A fitted model's guesses for known or invented materials

ScS(100) on top of cubic LaAlO₃(110) was studied in ML-r2SCAN+rVV10 (remark: this method failed a lab check), where its work of separation equals 1.16 J/m².

Within ML-r2SCAN, TlGeSe₃ (P3₁, #144) is found to have an electronic permittivity by r2SCAN of 8.3.

amorphous Si66Y21Ti13 oxynitride with 30% N was studied in ML-HSE06 (remark: a learned potential made the glass), where its predicted gap with tail states equals 3.43 eV.

Within ML-r2SCAN+rVV10, K₂La₃HoP₅S₁₉ (P1̄, #2) (absolute temperature 300 K) is found to have an isotopically pure lattice thermal conductivity of 0.60 W/(m K).

Within ML-r2SCAN+rVV10, the (100) surface of KTl5Ga6Se12 (P4/nbm) is found to have an ionization potential of 5.74 eV.

The (10-2) surface of Sb5Si (C2/m) was studied in an ML model of the study of adsorption in HSE06+D4 (starting from r2SCAN's structures), where its adsorption energy of CO by HSE06+D4 equals -0.36 eV.

A (010) slab of GaB₂As₃ (Cc, #9) was studied in ML-r2SCAN, where its ionization potential equals 5.15 eV.

Within ML-r2SCAN+rVV10, K₂SnCl₆(111) on top of InSe(0001) (P6̄m2) (remark: this method failed a lab check) is found to have a work of separation of 0.22 J/m².